tetragonal Zr₂Sc₈Fe₇Bi₂Sb(103) in P4mm by an ML model of the study of adsorption in HSE06 (starting from r2SCAN's structures) => adsorption energy E_ads of S at the HSE06 level -3.49 eV